Surrogate-model predictions

wurtzite BeO, complex of lithium in place of one beryllium atom and a potassium atom at an interstitial site by ML-predicted HSE06 → binding energy (positive if they attract) (between neutral defects) 9.04 eV
orthorhombic Si2N2O, complex of a single Zn atom replacing Si and the O monovacancy at nearest-neighbour separation by estimated HSE06 (remark: shallow levels aren't counted) → +1/0 level relative to the VBM 0.67 eV
SiC (space group P63mc), Ti interstitial in the +1 charge state, 4H by ML-predicted r2SCAN → migration enthalpy 2.81 eV
zinc-blende SiGe (space group F-43m), Se_Ge-Mn_i pair, an ordered alloy by surrogate HSE06 → binding energy (positive if they attract) (Se_Ge(+1) + Mn_i(0) → Se_Ge–Mn_i(+1)) 0.85 eV
wurtzite GaN, nearest-neighbor pair of a vacant Ga site and a vacancy on the Ga site by ML-estimated HSE06 → stabilization energy of the pair in v_Ga(-1) + v_Ga(-1) → v_Ga–v_Ga(-2) 0.76 eV
alpha-Al2O3, Ti atom occupying an Al site next to interstitial Fe by ML-HSE06 (remark: shallow levels aren't counted) → +4/+3 level relative to the VBM 1 eV
beta-Si3N4, Fe_Si-P_N pair by ML-HSE06 → Fermi-level-dependent binding energy at the conduction band's bottom -0.32 eV
monoclinic HfO2, Fe_i^0 by ML-r2SCAN → activation energy for migration 2.33 eV
AlAs, Zr in interstitial configuration with charge +4, zinc-blende by estimated r2SCAN → migration barrier 2.15 eV
β-Ga2O3, Si atom occupying an O site beside Be at a Ga site by ML-HSE06 → binding energy at E_F = the host's own trapped hole's level 3.73 eV
GaSb (space group F-43m), S migration by the interstitial mechanism, zinc-blende, charge +2 by estimated HSE06 → migration barrier 0.98 eV
zinc-blende CdTe, Al in place of one Cd atom paired with I substituting for Te by ML-HSE06 → binding energy evaluated at mid-gap -0.35 eV
bixbyite In2O3, P in interstitial configuration, q = +3 by surrogate r2SCAN → long-range migration barrier 1.63 eV
CuAu-type InGaAs2, interstitial Be next to interstitial H, an ordered alloy by ML-predicted HSE06 → binding energy of the neutral pair 0.16 eV
wurtzite AlN (space group P63mc), Si in place of one N atom beside C in place of one Al atom by ML-estimated HSE06 → stabilization energy of the pair in C_Al(-1) + Si_N(-1) → C_Al–Si_N(-2) 2.47 eV
alpha-quartz SiO2, single Na interstitial and a single O vacancy on neighbouring sites by ML-estimated HSE06 → fixed-charge binding energy (q = 0) 1.35 eV
C-type Sc2O3, magnesium in place of one scandium atom beside substitutional calcium on the scandium sublattice by ML-HSE06 → binding energy of the complex formed via Ca_Sc(0) + Mg_Sc(+1) → Ca_Sc–Mg_Sc(+1) 0.89 eV
crystalline InGaZnO4, with Ga and Zn ordered in rows, Mg on the Zn site paired with Si at an In site by estimated HSE06 → binding energy evaluated at mid-gap 0.08 eV
c-Si, nearest-neighbour configuration of one Ga atom in place of a host Si atom and one Se atom in place of a host Si atom by estimated HSE06 → binding energy for all-neutral constituents 1.89 eV
ZnTe, diffusing Cd interstitials in charge state 0, zinc-blende by estimated HSE06 → rate-limiting migration barrier 0.73 eV
monoclinic ZrO2, C at an O site paired with substitutional Na on the Zr sublattice by estimated HSE06 → defect-pair binding energy for C_O(+6) + Na_Zr(-1) → C_O–Na_Zr(+5) 3.06 eV
HfZrO4 (space group Pc), Lu on Hf's site next to Ta on Hf's site, an ordered alloy by surrogate HSE06 → charge-conserving binding energy for Lu_Hf(-1) + Ta_Hf(-4) → Lu_Hf–Ta_Hf(-5) -0.41 eV
zircon, ZrSiO4, Te at a site normally held by O in the first coordination shell of the Y-on-Zr substitution by surrogate HSE06 → binding energy of the 0 complex 0.67 eV
WS2 (space group P63/mmc), interstitial arsenic diffusion, bulk 2H, charge +1 by surrogate HSE06 → migration enthalpy 1.18 eV
bulk hexagonal BN, Sr_i^+2 by ML-estimated HSE06 → migration barrier 0.46 eV
zincite (ZnO), Sb_Zn-Zn_i complex by ML-HSE06 → energy released by the reaction Sb_Zn(+1) + Zn_i(+2) + 2 e⁻ → Sb_Zn–Zn_i(+1) 0.16 eV
CaF2 (space group Fm-3m), Zr_Ca substitutional defect and an empty Ca lattice site side by side by ML-HSE06 (remark: shallow levels aren't counted) → -1/-2 level below the conduction band minimum 0.97 eV
alpha-Ge, Mn interstitial in the first coordination shell of H at an interstitial site by ML-HSE06 → binding energy, neutral complex from neutral partners 1.99 eV
hexagonal La2O3, Y_La substitutional defect and a single I atom replacing O on neighbouring sites by estimated HSE06 (remark: shallow levels aren't counted) → transition level for +1/-1 relative to the VBM 4.66 eV
hafnon, HfSiO4, substitutional Al on the Si site paired with Hf at a site normally held by O at nearest-neighbour distance by ML-estimated HSE06 → energy lowering upon pairing, Al_Si(-1) + Hf_O(+6) → Al_Si–Hf_O(+5) 3.23 eV
litharge-type SnO, interstitial Pt atom carrying total charge +2 by ML-predicted r2SCAN → migration energy 1.08 eV
zinc-blende GaP, nearest-neighbor pair of O on the P site and a F_P substitution by estimated HSE06 → neutral complex dissociation energy 0.94 eV